# A fitted model's guesses for real and hypothetical materials (not simulated directly)

## SnS$_{2}$(10$\bar{1}$7) (R$\bar{3}$m, #166), from the bulk band edges
ML-HSE06 results
ionization potential: 7.2 eV

## amorphous Cr63Al16N21 at 3.075 g/cm³
ML-r²SCAN+rVV10 results
remark: a learned potential made the glass
Young's modulus: 277 GPa